Ga14 Pd8 Pt2 Sr3 Zn2 [P$\bar{4}$3m]
functional: ML-r2SCAN
bulk elastic modulus: 102 GPa

largely disordered AlHf deposited on a-Al$_{2}$O$_{3}$, interfacial oxygen 4.5 nm⁻²
functional: ML-r2SCAN
remark: a learned potential made the glass
work of adhesion W$_{ad}$ for rigid separation: 2.62 J/m2

Ca2FeMoO6 [P21/c]
functional: ML-r2SCAN+U
remark: without LO-TO splitting
highest-frequency Γ mode without LO–TO splitting: 761 cm^-1

Co5Te8 [C2/m], (11-1) surface
functional: ML-r2SCAN+rVV10
specific surface energy: 0.60 J/m2

a-Ca$_{0.8}$B$_{0.2}$O$_{1.1}$ in contact with gallium nitride
functional: ML-r2SCAN with hybrid band edges
remark: a learned potential made the glass; this method failed a lab check
electron tunneling barrier: 1.60 eV

a-B–Al–Si–Mg–O–N (15.4 at.% B, 12.2 at.% Al, 6.9 at.% Si, 6.1 at.% Mg, 55.9 at.% O and 3.6 at.% N)
functional: ML-r2SCAN+rVV10
remark: a learned potential made the glass
Young's modulus E: 81 GPa

O1 Se1 Sr2 [P4/nmm]
functional: ML-r2SCAN+rVV10
formation enthalpy: -2.66 eV per atom

Al2 O6 Te1 [Pbcn], aluminum diffusing interstitially, ion charge: 2, path: the easiest
functional: ML-HSE06 on a learned potential's paths
migration energy barrier: 1.68 eV

(331)-oriented ordered CaIn$_{0.5}$Al$_{0.5}$ surface [Fm$\bar{3}$m]
functional: ML-r2SCAN
vacuum work function: 3.16 eV

Ba2 Bi1 Cd1 O6 [Fm$\bar{3}$m]
functional: ML-HSE06
predicted E$_{g}$: 0.00 eV

O5 Pb3 Ti1 [P4/nmm]
functional: ML-DD-RSH-CAM with spin-orbit coupling
predicted E$_{g}$: 3.18 eV

Sn(100) on ZrO2(001) (baddeleyite structure)
functional: ML-r2SCAN+rVV10 with HSE06 band edges
Schottky barrier Φ$_{n}$: 1.15 eV

Au1 In3 Li2 Pd2 Ti3 [I$\bar{4}$m2]
functional: ML-HSEsol
remark: without LO-TO splitting
highest-frequency Γ mode without LO–TO splitting: 414 cm^-1

Lu2 O10 Si3 Sr1 [P2$_{1}$/m]
functional: ML-r2SCAN
hole mass: 7.0 m_e

As1 Bi2 Ce1 Fe2 O9 [P2$_{1}$/c]
functional: ML-r2SCAN+U
predicted E$_{g}$: 1.14 eV

a-Nb$_{0.8}$Zr$_{0.2}$O$_{2.4}$ in contact with indium arsenide
functional: ML-r2SCAN with hybrid band edges
remark: a learned potential made the glass; this method failed a lab check
electron tunneling barrier: 2.12 eV